Properties predicted by machine learning for real and hypothetical materials.

Formula, Functional, Remark, n-type barrier height [eV]
monolayer SnSe2 on VSe2, ML-r²SCAN+rVV10 with HSE06 band edges, this method failed a lab check, 0.26
SnSe monolayer/Au (111), ML-r²SCAN+rVV10 with HSE06 band edges, this method failed a lab check, 1.02
HfS2 monolayer/PdTe2, ML-r²SCAN+rVV10 with HSE06 band edges, this method failed a lab check, 0.29
WSi2N4 monolayer/IrO2 (110), ML-r²SCAN+rVV10 with HSE06 band edges, this method failed a lab check, 2.16
GaSe monolayer/VTe2, ML-r²SCAN+rVV10 with HSE06 band edges, this method failed a lab check, 1.42
MoSe2 monolayer/PdTe2, ML-r²SCAN+rVV10 with HSE06 band edges, this method failed a lab check, 0.92
WSi2N4 monolayer/Td-MoTe2, ML-r²SCAN+rVV10 with HSE06 band edges, this method failed a lab check, 1.68
HfSe2 monolayer/Cu (100), ML-r²SCAN+rVV10 with HSE06 band edges, this method failed a lab check, 0.20
MoSSe monolayer (Se side down)/Ti (10-10), ML-r²SCAN+rVV10 with HSE06 band edges, this method failed a lab check, 1.01
BiOI monolayer/AuAl2 (111), ML-r²SCAN+rVV10 with HSE06 band edges, this method failed a lab check, -0.55
ZrS2 monolayer/Cu (100), ML-r²SCAN+rVV10 with HSE06 band edges, this method failed a lab check, 0.37
BiOI monolayer/Sc (0001), ML-r²SCAN+rVV10 with HSE06 band edges, this method failed a lab check, -0.79